Machine-learning estimates, not calculations

crystal, method, remark, work of separation [J/m²]
tetragonal silver indium sulfide (110) on top of tetragonal magnesium silicon arsenide (110), ML-r2SCAN+rVV10, -, 1.41
Fd-3m LaPt2(110) on Pnma CaZrO3(100), ML-r2SCAN+rVV10, this method failed a lab check: work of separation, 1.77